# Learned estimates of DFT results for materials that may not exist (not first-principles results)

We ran ML-r2SCAN + spin-orbit coupling on CaO<sub>2</sub> (space group I4/mmm, #139) and found that its valence-band spin-splitting coefficient α is 0.000 eV Å.
When AgMnBBi2O8(OH) (space group P21/c) is calculated with ML-r2SCAN + spin-orbit coupling, the valence-band spin-splitting coefficient α is 0.000 eV Å.
When BaMgSnS<sub>4</sub> (space group P2<sub>1</sub>/m, #11) is calculated with ML-r2SCAN + spin-orbit coupling, the valence-band spin-splitting coefficient α is 0.000 eV Å.
When Sr<sub>4</sub>Pt<sub>4</sub>O<sub>11</sub> (space group Pm, #6) is calculated with ML-r2SCAN + spin-orbit coupling, the valence-band spin-splitting coefficient α is 0.175 eV Å.